Machine-learning estimates, not calculations

According to ML-estimated HSE06, gallium interstitial migration in orthorhombic YF$_3$ (yttrium fluoride) (Pnma) (orthorhombic, q = +1) has a migration barrier of 0.91 eV.
At the surrogate r2SCAN level, bromine interstitial migration in AlN (aluminum nitride) (q = +3) shows a migration barrier of 1.93 eV.